ML estimates for possibly hypothetical materials.

ML-HSE06+SOC run on In0.375Al0.625As0.5625P0.4375/In0.5Al0.5As on InP(001) (remark: this method failed a lab check) finished: electron barrier from the first layer into the second layer = -0.19 eV
ML-HSE06+SOC run on junction between InAs1−xSbx (x = 0.0625) and In0.5Ga0.5As0.5Sb0.5, (001) orientation, at the in-plane lattice constant of GaP (remark: this method failed a lab check) finished: electron barrier from the first layer into the second layer = 0.40 eV
ML-HSE06+SOC run on junction between InxGa1−xP (x = 0.8125) and indium arsenide, (001) orientation, at the in-plane lattice constant of InP (remark: this method failed a lab check) finished: electron barrier from the first layer into the second layer = -0.52 eV
ML-HSE06+SOC run on junction between In0.25Ga0.75As0.6875Sb0.3125 and In0.4375Al0.125Ga0.4375As, (001) orientation, at the in-plane lattice constant of GaAs0.5Sb0.5 (remark: this method failed a lab check) finished: electron barrier from the first layer into the second layer = -0.05 eV
ML-HSE06+SOC run on junction between Al0.625Ga0.375As0.125P0.875 and AlxGa1−xP (x = 0.375), (110) orientation, at the in-plane lattice constant of Zn0.375Mg0.625S (remark: this method failed a lab check) finished: electron barrier from the first layer into the second layer = 0.12 eV
ML-HSE06+SOC run on junction between InxGa1−xAs (x = 0.875) and InxAl1−xAs (x = 0.625), (001) orientation, at the in-plane lattice constant of InP (remark: this method failed a lab check) finished: electron barrier from the first layer into the second layer = 0.51 eV
ML-HSE06+SOC run on InAs0.125P0.875/GaSb on InP(001) (remark: this method failed a lab check) finished: electron barrier from the first layer into the second layer = 0.61 eV
ML-HSE06+SOC run on junction between MgS0.4375Se0.4375Te0.125 and In0.625Al0.1875Ga0.1875As0.5Sb0.5, (001) orientation, at the in-plane lattice constant of InAs (remark: this method failed a lab check) finished: electron barrier from the first layer into the second layer = -0.74 eV
ML-HSE06+SOC run on junction between gallium antimonide and InxGa1−xSb (x = 0.0625), (001) orientation, at the in-plane lattice constant of In0.75Al0.25As (remark: this method failed a lab check) finished: electron barrier from the first layer into the second layer = -0.07 eV
ML-HSE06+SOC run on Al0.75Ga0.25Sb/Al0.3125Ga0.6875Sb on InAs(001) (remark: this method failed a lab check) finished: electron barrier from the first layer into the second layer = -0.13 eV
ML-HSE06+SOC run on junction between In0.0625Al0.5Ga0.4375As0.875P0.125 and AlxGa1−xAs (x = 0.125), (001) orientation, at the in-plane lattice constant of AlP0.75Sb0.25 (remark: this method failed a lab check) finished: electron barrier from the first layer into the second layer = -0.20 eV
ML-HSE06+SOC run on junction between gallium arsenide and In0.75Al0.1875Ga0.0625As0.75Sb0.25, (001) orientation, at the in-plane lattice constant of InAs0.125P0.875 (remark: this method failed a lab check) finished: electron barrier from the first layer into the second layer = -0.03 eV
ML-HSE06+SOC run on Si0.75Ge0.25/Si on Ge(110) (remark: this method failed a lab check) finished: electron barrier from the first layer into the second layer = -0.14 eV
ML-HSE06+SOC run on junction between CdS0.25Se0.0625Te0.6875 and cadmium telluride, (001) orientation, at the in-plane lattice constant of ZnTe (remark: this method failed a lab check) finished: electron barrier from the first layer into the second layer = 0.40 eV
ML-HSE06+SOC run on junction between AlAs1−xSbx (x = 0.875) and Hg0.375Cd0.625S0.375Se0.625, (001) orientation, at the in-plane lattice constant of In0.9375Al0.0625As (remark: this method failed a lab check) finished: electron barrier from the first layer into the second layer = -1.46 eV
ML-HSE06+SOC run on In0.875Ga0.125As/InP0.6875Sb0.3125 on In0.125Al0.875Sb(001) (remark: this method failed a lab check) finished: electron barrier from the first layer into the second layer = 0.41 eV
ML-HSE06+SOC run on junction between In0.1875Al0.375Ga0.4375As and Al0.6875Ga0.3125As0.875P0.125, (001) orientation, at the in-plane lattice constant of In0.625Ga0.375P (remark: this method failed a lab check) finished: electron barrier from the first layer into the second layer = 0.06 eV
ML-HSE06+SOC run on Al0.125Ga0.875As/In0.25Ga0.75As0.8125P0.1875 on Zn0.625Cd0.375Se(001) (remark: this method failed a lab check) finished: electron barrier from the first layer into the second layer = -0.16 eV
ML-HSE06+SOC run on junction between ZnSe1−xTex (x = 0.6875) and ZnxCd1−xS (x = 0.0625), (110) orientation, at the in-plane lattice constant of Si (remark: this method failed a lab check) finished: electron barrier from the first layer into the second layer = -0.78 eV
ML-HSE06+SOC run on junction between In0.375Al0.3125Ga0.3125P and ZnxMg1−xS (x = 0.4375), (110) orientation, at the in-plane lattice constant of GaAs (remark: this method failed a lab check) finished: electron barrier from the first layer into the second layer = 0.03 eV
ML-HSE06+SOC run on junction between AlxGa1−xSb (x = 0.75) and In0.5Al0.5As0.625Sb0.375, (001) orientation, at the in-plane lattice constant of InAs (remark: this method failed a lab check) finished: electron barrier from the first layer into the second layer = -0.59 eV
ML-HSE06+SOC run on AlAs0.0625Sb0.9375/Zn0.8125Hg0.1875S0.875Te0.125 on InP(001) (remark: this method failed a lab check) finished: electron barrier from the first layer into the second layer = -0.67 eV
ML-HSE06+SOC run on junction between ZnxCd1−xSe (x = 0.5) and InxAl1−xAs (x = 0.0625), (001) orientation, at the in-plane lattice constant of InP (remark: this method failed a lab check) finished: electron barrier from the first layer into the second layer = 0.55 eV
ML-HSE06+SOC run on junction between In0.4375Ga0.5625As0.6875P0.3125 and germanium, (001) orientation, at the in-plane lattice constant of Al0.25Ga0.75As (remark: this method failed a lab check) finished: electron barrier from the first layer into the second layer = 0.14 eV